Surrogate-model predictions for real and hypothetical materials (not calculations).

ML-r²SCAN run on Zn3Au4Mn2 (C2/m) finished: interband contribution to ε2 at 1 eV = 40.5
ML-r²SCAN run on Sn2Bi2GaPt7 (I4/mmm) finished: interband contribution to ε2 at 1 eV = 40.4
ML-r2SCAN+rVV10 run on MgY3Te2 (Immm) finished: interband contribution to ε2 at 1 eV = 19.9
ML-r²SCAN run on GaNi8Y3 (R3m) finished: interband contribution to ε2 at 1 eV = 42.2
ML-r²SCAN run on In3Ca2Si (Cm) finished: interband contribution to ε2 at 1 eV = 30.4
ML-r²SCAN run on Y3AgSn3 (Cmmm) finished: interband contribution to ε2 at 1 eV = 24.9
ML-r2SCAN+rVV10 run on ThBi (Pm-3m) finished: interband contribution to ε2 at 1 eV = 16.9
ML-r²SCAN run on ZnMoTi2C (P4/mmm) finished: interband contribution to ε2 at 1 eV = 34.1